Source of all values: a machine-learned model estimating the named method's output, not calculations or measurements. Some random noise has been added.

The ML-predicted r2SCAN functional places the segregation energy for an extra Co atom between lattice sites located at the Si(111)/Pt2Si boundary (remark: an idealized interface) at -1.6 eV.
When an empty As lattice site and an extra Al atom between lattice sites on neighbouring sites in zinc-blende GaAs is treated with ML-predicted HSE06, the neutral binding energy (referenced to the two isolated neutral defects, positive if pairing is favoured) is 3.47 eV.
In this work, the interfacial segregation energy for the amorphous Ta0.8B0.2O2.3/Si3Ge(001) heterointerface hosting interstitial Mn (remark: an idealized interface; a learned potential made the glass) at the ML-predicted r2SCAN level is -0.3 eV.
For the interface between Cr(110) and sinoite-type Si2N2O(010) containing P at 1/3 monolayer coverage (remark: this method failed its lab check), ML-predicted r2SCAN+rVV10 gives the relaxed interfacial work of separation as 1.06 J/m².
The bulk-to-interface segregation energy for substitutional In on the Si site at the interface of Mn5Ge3 on SiGe(110) (remark: an idealized interface), according to ML-predicted r2SCAN, is about -1.42 eV.
What does ML-predicted HSE06 give for the neutral-state binding energy of the Cr_Ge substitutional defect as a nearest neighbour of the Mn-on-Ge substitution in SiGe (F-43m)? 0.4 eV.
For a system consisting of Ti substituting for C adjacent to Li at an interstitial site in C (Fd-3m) (remark: all defects neutral), the ML-predicted HSE06 defect-pair binding energy is 1.53 eV.
Evaluating the relaxed interfacial work of separation for a layer of Rh(111) on a substrate of rock salt-type MgO(110) with 2.4 atoms of Al per square nanometre sandwiched between them (remark: not checked against measurements) with ML-predicted r2SCAN gives about 2.33 J/m².
We consider a single vanadium interstitial trapped at an empty S lattice site in bulk 2H-WS2, for which the ML-predicted HSE06 pairing energy (isolated neutral defects minus neutral pair, positive if bound) is 2.0 eV.
Result for Rh(001) on In2O3(110) (bixbyite structure) with 11.7 atoms/nm² of P between them (remark: not checked against measurements), ML-predicted r2SCAN level, relaxed separation work: 0.8 J/m2.
With ML-predicted r2SCAN, the solute segregation energy (energy with the dopant at its preferred interface site less that with it in the semiconductor) for the Y (hcp)/Si(110) interface with a single Ga atom replacing Si (remark: an idealized interface) is -0.96 eV.
